Q: What does ML-r2SCAN+rVV10 give for LiCaAl$_{3}$N$_{4}$ in No. 8?
A: The estimated band gap E$_{g}$ is 3.45 eV.